Machine-learning estimates for known or invented materials:

ML-r2SCAN+rVV10 run on R32 Ni3S2(10-11) on R-3m RbLaS2(0001), fit 2 (remark: this method failed a lab check) finished: work of separation (WoS) = 0.28 J m⁻²
ML-r2SCAN+rVV10 run on δ-Ni2Si(001) grown on orthorhombic As2SO6(001) (remark: this method failed a lab check) finished: work of separation (WoS) = 0.63 J m⁻²
ML-r2SCAN+rVV10 run on Pnma CaSnO3(010) on Pnma Co2Si(100) (remark: this method failed a lab check) finished: work of separation (WoS) = 2.98 J m⁻²
ML-r2SCAN+rVV10 run on cubic ZnGa2O4(111) grown on hexagonal AlN(10-10), fit 2 (remark: this method failed a lab check) finished: work of separation (WoS) = 2.99 J m⁻²
ML-r2SCAN+rVV10 run on hexagonal MnTe(0001) grown on TiO2(110) [P4_2/mnm] (remark: this method failed a lab check) finished: work of separation (WoS) = 0.44 J m⁻²
ML-r2SCAN+rVV10 run on α-Cr2O3(0001) grown on orthorhombic GeS(100) (remark: this method failed a lab check) finished: work of separation (WoS) = 0.81 J m⁻²
ML-r2SCAN+rVV10 run on body-centered tetragonal In(101) grown on monoclinic Ni3Sn4(100), fit 4 (remark: this method failed a lab check) finished: work of separation (WoS) = 2.24 J m⁻²
ML-r2SCAN+rVV10 run on fcc Ag(111) grown on tetragonal Cr5B3(112) (remark: this method failed a lab check) finished: work of separation (WoS) = 2.86 J m⁻²